Machine-learning estimates, not calculations

Within estimated DFT-HSE06, an interstitial sodium atom next to molybdenum-site aluminum in 2H-molybdenum disulphide is found to have a pair binding energy for (Al_{Mo}-Naᵢ)′ from Al_{Mo}′′ + Naᵢ• (energy cost of separating the pair) of 0.95 eV.